# Output of a DFT surrogate for real and hypothetical materials (not calculations)

According to ML-r²SCAN+rVV10 with HSE06 band edges, La2Zr2O7 (110) covered by V2AlC (0001) (remark: this method failed a lab check) has a Φ_Bn of 1.55 eV.
According to ML-DFT-r2SCAN, Ca2Ni6AuSi [R-3] has a plasma frequency ω_p of 2.79 eV.